Estimates, from a fitted model

compound | ML-estimated optical refractive index
SmP2O8 is 1.62
F9K5Mn2 is 1.40
potassium samarium bromide (K2SmBr5) is 1.75
Cs2Mg2S3O12 is 1.55
lutetium gadolinium vanadium oxide (Lu0.4Gd0.6VO4) is 2.02
YbErSe3 is 2.80
yttrium silver fluoride (Y3Ag5F14) is 1.60
Na2SrSe2O8 is 1.60